{"compound": "monoclinic Ni1 Se6 Sn1 Y2", "space_group": "No. 12", "method": "ML-r²SCAN", "ΔHf [eV/atom]": -1.22}
{"compound": "tetragonal Br2 Se2 Sr3", "space_group": "No. 114", "method": "ML-r2SCAN+rVV10", "ΔHf [eV/atom]": -2.34}